Approximate values from a learned model (not first-principles results)

ZrTi$_{2}$O$_{6}$(001) surface (#12) by ML-DFT (r2SCAN) → DFT-r2SCAN OOH adsorption energy 4.6 eV
Hf$_{2}$ZrP$_{2}$(0001) surface (#166) by an ML model of the study of adsorption in HSE06+D4 (starting from r2SCAN's structures) → ΔE_H* (HSE06+D4) -1.6 eV
TiTc$_{4}$S$_{4}$(101) surface (#139) by ML-RPBE → RPBE-calculated chlorine adsorption energy ΔE_Cl* -0.9 eV
PtCoPd$_{3}$(151) surface (#63) by ML-RPBE → RPBE-calculated carbon adsorption energy ΔE_C* 2.2 eV
SnMgS2 (Pm), (010) surface by ML-RPBE → RPBE E$_{ad}$(OH) 0.4 eV
SrCaB$_{12}$(111) surface (#225) by an ML model of the study of adsorption in HSE06 (starting from r2SCAN+rVV10's structures) → HSE06-calculated sulfur adsorption energy ΔE_S -2.1 eV
Fe$_{6}$GaP(20-1) surface (#5) by an ML model of the study of adsorption in HSE06+D4 (starting from r2SCAN's structures) → ΔE_O* (HSE06+D4) -0.6 eV
CaNi$_{2}$Cu$_{3}$(11-21) surface (#191) by ML-DFT (r2SCAN) → oxygen adsorption energy calculated with the r²SCAN functional -0.9 eV
RuGa$_{2}$(110) surface (#139) by ML-DFT (r2SCAN) → hydrogen adsorption energy calculated with the r²SCAN functional -0.3 eV
NbZn$_{4}$(110) surface (#229) by ML-RPBE → RPBE E$_{ad}$(OH) -1.0 eV
SrNi (P63/mmc), (0001) surface by ML-RPBE → RPBE-calculated hydrogen adsorption energy ΔE_H* -0.5 eV
Ti$_{3}$Au(0001) surface (#167) by ML-DFT (r2SCAN) → DFT-r2SCAN CO adsorption energy -3.5 eV
PrZrO$_{2}$N(010) surface (#31) by ML-RPBE → RPBE-calculated hydrogen adsorption energy ΔE_H* 0.1 eV
P$_{4}$Ir$_{3}$Zn(104) surface (#123) by ML-RPBE → RPBE E$_{ad}$(CO) -1.0 eV
Sr$_{6}$C$_{5}$(2-1-14) surface (#151) by ML-DFT (r2SCAN) → hydrogen adsorption energy calculated with the r²SCAN functional -0.8 eV
Ba$_{2}$In$_{2}$Sn$_{2}$As(11-1) surface (#12) by ML-RPBE → RPBE-calculated nitrogen adsorption energy ΔE_N* 0.7 eV
ZrNiGa$_{3}$(131) surface (#65) by ML-DFT (r2SCAN) → hydrogen adsorption energy calculated with the r²SCAN functional -0.6 eV
ZnHf$_{2}$O$_{5}$(100) surface (#36) by an ML model of the study of adsorption in HSE06+D4 (starting from r2SCAN's structures) → energy of adsorption of OH from the D4-corrected HSE06 hybrid functional 1.8 eV
La$_{3}$YAl$_{8}$(11-20) surface (#160) by ML-RPBE → RPBE-calculated hydrogen adsorption energy ΔE_H* -0.5 eV
FeIr4Al5 (P4/mmm), (001) surface by ML-RPBE → RPBE-calculated carbon adsorption energy ΔE_C* 2.1 eV
Co3N (I-43d), (100) surface by an ML model of the study of adsorption in HSE06 (starting from r2SCAN's structures) → HSE06-calculated sulfur adsorption energy ΔE_S -1.9 eV
Ta$_{3}$As$_{4}$(10-11) surface (#148) by an ML model of the study of adsorption in HSE06+D4 (starting from r2SCAN's structures) → ΔE_H* (HSE06+D4) -0.6 eV
Pd$_{19}$F$_{5}$(001) surface (#25) by ML-DFT (r2SCAN) → oxygen adsorption energy calculated with the r²SCAN functional 1.9 eV
Hf3Ge2 (P4/mbm), (211) surface by ML-RPBE → RPBE E$_{ad}$(CO) -2.2 eV